Values estimated by a neural network for real and hypothetical materials:

With ML-HSE06, we obtain for Fr₃Cr₂CoF₁₂ (Cmcm) an estimated energy band gap of 3.69 eV.
Calculations on CaO (100) [Fm-3m] on an AlInAs₂ (100) [P-4m2] [zincblende (110)] substrate with ML-r²SCAN+rVV10 with HSE06 band edges yield a valence band discontinuity ΔE_v (positive if higher in CaO) of -2.20 eV.
Calculations on CuPd (110) on CaO (110) with ML-r²SCAN+rVV10 (remark: this method failed a lab check) yield a separation work of 1.70 J/m².
Calculations on Y₅Fe₂Co₆Cu₁₀Ni (C2/m) with ML-r2SCAN yield an E_f of -0.13 eV per atom.
Calculations on FrScSn₃Pt₃Se₁₄ (P1) with ML-r²SCAN+rVV10 yield a κ_L (avg., isotopically pure, 300 K, r2SCAN-BTE) of 2.15 W m⁻¹ K⁻¹.
Calculations on AgCd₂AlS₄(101) surface (I-42m) with ML-r²SCAN+rVV10 yield an ionization energy of 6.10 eV.
Calculations on Ta₆Co₉ReW (Fddd) with ML-r²SCAN, quasi-harmonic to first order yield a mean linear thermal expansion coefficient at 300 K from r2SCAN of 6.9 ppm/K.
With ML-HSE06, we obtain for Al incorporated on the Ge sublattice in zinc metagermanate (ZnGeO₃) (R-3) (remark: further charges may be stable) a (0/-1) thermodynamic transition level above the valence band edge of 0.64 eV.